# Machine-learning estimates for possibly hypothetical materials (not simulated directly)

NiLa2GeO6 (#14) | ML-r2SCAN+U (remark: without LO-TO splitting) | top zone-centre optical mode 695 cm^-1
tantalum mononitride(100) surface (#221) | ML-DFT (r2SCAN) | WF 3.20 eV
amorphous Al41Si32W17Hf10 oxide | ML-r2SCAN with HSE06's shift (remark: a learned potential made the glass; this method failed a lab check) | estimated Eg (Tauc) 4.54 eV
cesium manganese telluride Cs2MnTe2 (#72) | ML-r2SCAN+rVV10 | hole effective mass mh* 5.4 m0
scandium iron cobalt germanide Sc8Fe3CoGe12 (#8), vacancy-mediated scandium self-diffusion, path: the easiest | ML-r2SCAN on a learned potential's paths | migration energy ΔEm 1.66 eV
ZrGe/β-Ga2O3(001) | ML-r2SCAN with HSE06 band edges (remark: this method failed a lab check) | n-type Schottky barrier -0.01 eV
NdK3Sb2O6 (#2) | ML-DFT (r2SCAN) | r2SCAN high-frequency relative permittivity 3.41
thallium cerium neptunium sulfide Tl2CeNp2S6 (#12) | ML-hybrid DFT (HSE06) | estimated band gap 0.18 eV